| crystal | symmetry | system | functional | E_surf [J/m²] |
|---|---|---|---|---|
| rhombohedral TiAlP2(10-14) surface | R-3m, rhombohedral | - | ML-r2SCAN meta-GGA | 0.7 |
| NaBeSb | Pnma | (001) surface | ML-r2SCAN+rVV10 | 0.6 |